Learned estimates of DFT results for materials that may not exist (not first-principles results)

[ML-r²SCAN] Zn9Cu5Au2 [P-6m2], Zn and Cu on each other's sites, charge: 0: energy to exchange two nearby atoms = -0.04 eV
[ML-r²SCAN] AlRhO4 [I41md], Al and Rh on each other's sites, charge: 0: energy to exchange two nearby atoms = 0.29 eV